Machine-learning estimates, not calculations

Compound	Space group	System	Method	Remark	Result
bixbyite In2O3	Ia-3, no. 206	Ni in an interstitial position neighboring B replacing In (Ni_i–B_In)	ML-HSE06 hybrid DFT	shallow levels aren't counted	E_CBM - E(+2/+1) 0.47 eV
cubic Sc2O3	-	Ca replacing Sc neighboring Al replacing Sc (Ca_Sc–Al_Sc)	ML-predicted HSE06 hybrid DFT	shallow levels aren't counted	E_CBM - E(+1/0) 4.93 eV
HfZrO4	Pc	Mg on Hf's site next to P on Hf's site, an ordered alloy	surrogate HSE06 hybrid DFT	shallow levels aren't counted	E_CBM - E(+2/+1) 4.97 eV
3C-SiC	F-43m, no. 216	Li in an interstitial position neighboring Be replacing C (Li_i–Be_C)	ML-estimated HSE06 hybrid DFT	shallow levels aren't counted	E_CBM - E(0/-1) 1.32 eV
wurtzite ZnO	P63mc	Ag on Zn's site next to P on Zn's site	estimated HSE06 hybrid DFT	shallow levels aren't counted	E_CBM - E(+2/0) 0.37 eV
B1 MgO	-	Zr replacing Mg neighboring Re replacing Mg (Zr_Mg–Re_Mg)	ML-HSE06 hybrid DFT	shallow levels aren't counted	E_CBM - E(+4/+3) 3.98 eV